Machine-learning estimates for possibly hypothetical materials:

ML-HSE06 + spin-orbit coupling run on interface of InxGa1−xP (x = 0.8125) with CdxMg1−xSe (x = 0.4375), (001) orientation, at the in-plane lattice constant of GaAs (remark: this method failed a lab check) finished: electron barrier from the first layer into the second = 0.08 eV
ML-HSE06 + spin-orbit coupling run on interface of In0.125Al0.875As0.25P0.75 with GaSb, (001) orientation, at the in-plane lattice constant of InAs0.4375P0.5625 (remark: this method failed a lab check) finished: electron barrier from the first layer into the second = 0.49 eV
ML-HSE06 + spin-orbit coupling run on Si/Hg0.4375Zn0.4375Cd0.125S on Ge(110) (remark: this method failed a lab check) finished: electron barrier from the first layer into the second = -0.43 eV
ML-HSE06 + spin-orbit coupling run on interface of GaAs1−xSbx (x = 0.375) with MgS1−xSex (x = 0.625), (001) orientation, at the in-plane lattice constant of InP (remark: this method failed a lab check) finished: electron barrier from the first layer into the second = 0.63 eV
ML-HSE06 + spin-orbit coupling run on interface of ZnxCd1−xSe (x = 0.5) with In0.875Al0.125As0.25P0.75, (001) orientation, at the in-plane lattice constant of InP (remark: this method failed a lab check) finished: electron barrier from the first layer into the second = 0.10 eV
ML-HSE06 + spin-orbit coupling run on interface of In0.5625Ga0.4375As0.9375P0.0625 with In0.5Al0.125Ga0.375As, (001) orientation, at the in-plane lattice constant of InAs0.4375P0.5625 (remark: this method failed a lab check) finished: electron barrier from the first layer into the second = 0.12 eV
ML-HSE06 + spin-orbit coupling run on Si0.125Ge0.875/In0.5625Al0.4375P on GaAs(110) (remark: this method failed a lab check) finished: electron barrier from the first layer into the second = 0.16 eV
ML-HSE06 + spin-orbit coupling run on interface of Si1−xGex (x = 0.96875) with Si1−xGex (x = 0.5625), (110) orientation, at the in-plane lattice constant of InP (remark: this method failed a lab check) finished: electron barrier from the first layer into the second = 0.06 eV
ML-HSE06 + spin-orbit coupling run on interface of AlAs with ZnTe, (001) orientation, at the in-plane lattice constant of GaSb (remark: this method failed a lab check) finished: electron barrier from the first layer into the second = 0.71 eV
ML-HSE06 + spin-orbit coupling run on In0.375Ga0.625P/AlAs0.375P0.625 on AlAs0.3125P0.6875(001) (remark: this method failed a lab check) finished: electron barrier from the first layer into the second = -0.44 eV
ML-HSE06 + spin-orbit coupling run on interface of InxAl1−xSb (x = 0.5) with In0.1875Al0.6875Ga0.125Sb, (001) orientation, at the in-plane lattice constant of In0.5Al0.5As0.25Sb0.75 (remark: this method failed a lab check) finished: electron barrier from the first layer into the second = 0.14 eV
ML-HSE06 + spin-orbit coupling run on interface of ZnS1−xSex (x = 0.9375) with InP, (001) orientation, at the in-plane lattice constant of GaAs (remark: this method failed a lab check) finished: electron barrier from the first layer into the second = -0.32 eV
ML-HSE06 + spin-orbit coupling run on GaAs0.3125Sb0.6875/Zn0.3125Mg0.6875S0.25Se0.75 on GaSb(110) (remark: this method failed a lab check) finished: electron barrier from the first layer into the second = 0.29 eV
ML-HSE06 + spin-orbit coupling run on interface of GaP with In0.1875Al0.375Ga0.4375N, (0001) orientation, at the in-plane lattice constant of GaN (remark: this method failed a lab check) finished: electron barrier from the first layer into the second = -0.12 eV
ML-HSE06 + spin-orbit coupling run on GaAs/Al0.3125Ga0.6875As0.8125Sb0.1875 on InP(001) (remark: this method failed a lab check) finished: electron barrier from the first layer into the second = 0.30 eV
ML-HSE06 + spin-orbit coupling run on interface of InxGa1−xP (x = 0.3125) with AlxGa1−xAs (x = 0.75), (001) orientation, at the in-plane lattice constant of AlAs0.75Sb0.25 (remark: this method failed a lab check) finished: electron barrier from the first layer into the second = 0.12 eV